Task: estimate the ML-r2SCAN meta-GGA result for Rb4Nb3Fe3F18 [P-1].
Answer: estimated band gap 0.35 eV